ML-r²SCAN predicts that orthorhombic Na2Mg2Al(PO4)3 (Ibca) has an electronic permittivity of 2.57. ML-r²SCAN predicts that orthorhombic Li2ZnSb2O7 (Pbca) has an electronic permittivity by r2SCAN of 3.68. ML-r2SCAN and HSE06 predicts that NdZnPO (P4/nmm) has an electronic permittivity of 7.83. ML-r²SCAN predicts that tetragonal CaHg2F6 (I4/mmm) has an electronic permittivity of 2.90. ML-r²SCAN gives hexagonal InGa2N3 (P61) an electronic permittivity of 6.17. ML-r2SCAN+U and HSE06 predicts that hexagonal Ba4Co5As6Pt2O24 (P-6c2) has an electronic permittivity of 3.66. ML-r²SCAN gives trigonal SrGaSiH (P3m1) an electronic permittivity by r2SCAN of 13.2. ML-HSE06 predicts that monoclinic LaNbS4 (P21) has an electronic permittivity of 8.9. ML-HSE06 gives orthorhombic ordered MgSe0.5S0.5 (Pmma) an electronic permittivity of 4.33. ML-r²SCAN gives orthorhombic MgAl2HfN4 (Pmn21) an electronic permittivity of 4.84. ML-r²SCAN gives Sr3Mg4Zn3Cd2F24 (Cmmm) an electronic permittivity by r2SCAN of 2.20. ML-HSE06 gives trigonal CuBe2AlO4 (P-3m1) an electronic permittivity of 3.89.